According to ML-r2SCAN, from the Fermi surface, GeLuPd₂ (Pnma) has a mean plasma frequency of 2.53 eV.